Crystal & Symmetry & Functional & Frequency of the strongest IR mode [cm^-1] \\
\hline
Ba3CuPtO6 & C2/c & ML-r²SCAN and HSE06 & 472 \\
SrPdIrO6 & P-31c & ML-r²SCAN and HSE06 & 538 \\
triclinic Ba2ErMo3F17 & P1, triclinic & ML-r²SCAN+U and HSE06 & 494 \\
orthorhombic Fe4Ge3MoO14 & Aea2, orthorhombic & ML-r2SCAN & 458 \\
MgTe2O6F2 & P-3 & ML-r²SCAN+rVV10 and r²SCAN & 670 \\
tetragonal Ag2BeSnS4 & I-42m, tetragonal & ML-r2SCAN & 462 \\
SiGe2C3 & P3m1 & ML-r2SCAN & 723 \\
rhombohedral Ho(HCO2)3 & R3m, rhombohedral & ML-r2SCAN & 1834 \\
V4OF11 & P1 & ML-r²SCAN+U and HSE06 & 561 \\
triclinic Cs2SiSe3 & P-1, triclinic & ML-r²SCAN+rVV10 and r²SCAN & 452 \\
triclinic C9H16ClCuNO8 & P-1, triclinic & ML-r²SCAN+rVV10 and r²SCAN & 3154 \\
YLa2S4Br & P4/mmm & ML-r2SCAN & 184 \\
orthorhombic C6H6AgClO4 & Cmcm, orthorhombic & ML-r²SCAN+rVV10 and r²SCAN & 1312 \\
orthorhombic KHgCl3 & Pnma, orthorhombic & ML-r²SCAN+rVV10 and r²SCAN & 178 \\
monoclinic SeS3 & P21/m, monoclinic & ML-r²SCAN+rVV10 and r²SCAN & 323 \\
Zn4TeSe2S & I-42m & ML-r2SCAN & 247 \\
Ca7MgTe2O10 & P21/c & ML-r²SCAN and HSE06 & 381 \\
rhombohedral YSc(NiS3)2 & R-3, rhombohedral & ML-r2SCAN & 299 \\
Dy5Cr(BO3)6 & P-3 & ML-r²SCAN and HSE06 & 1267 \\
monoclinic CaLuO4 & C2/c, monoclinic & ML-r2SCAN & 370 \\
monoclinic LaNdFe2Ge4O14 & P21/c, monoclinic & ML-r²SCAN+U and HSE06 & 667 \\
rhombohedral Mn5Se3O14F7 & R3m, rhombohedral & ML-r²SCAN+U and HSE06 & 775 \\
orthorhombic K5WO4N & Cmc21, orthorhombic & ML-r2SCAN & 804 \\
orthorhombic RbLa2CuS4 & Cmcm, orthorhombic & ML-r2SCAN & 177 \\